Estimates, from a fitted model

For each compound: ML-estimated refractive index; ML-estimated thermal conductivity [W m⁻¹ K⁻¹]; ML-estimated bandgap [eV]; ML-estimated optical dielectric constant; ML-estimated formation enthalpy [eV/atom]
Ba0.53Mg0.47O = 1.86 2.56 5.02 3.44 -3.0
RbSiPO5 = 1.57 2.27 7.61 2.47 -2.8
Te0.2Sn0.8H6C2I2 = 1.95 1.35 2.12 3.58 -0.16
KAlGe3O8 = 1.64 2.62 5.40 2.67 -2.3
Cs2Ni2Cr3O12 = 1.94 2.19 1.63 3.69 -1.8
Sr3H12In2O12 = 1.66 1.80 4.69 2.84 -1.7
Li2MoH4O6 = 1.62 1.82 4.48 2.63 -1.6
Cs2Mg2SiS3O14 = 1.56 1.43 7.69 2.44 -2.3
Sr2Nd0.81Fe0.19MoO6 (#87) = 2.18 1.75 1.05 4.74 -2.9
Br4OW = 2.53 1.00 1.88 5.4 -1.0
Y2ZrNiO6 = 2.07 2.87 3.26 4.25 -3.3
N2H8TeBr6 = 1.99 0.83 2.35 3.71 -0.35
Sr3Ni2Au4F22 = 1.53 1.03 3.21 2.40 -2.2
NaTbV4O12 = 2.01 2.68 2.71 3.91 -2.7
Ge(AsF6)2 = 1.40 1.17 6.48 2.05 -2.2
SrLu2HfO6 = 2.01 2.45 5.62 3.94 -3.8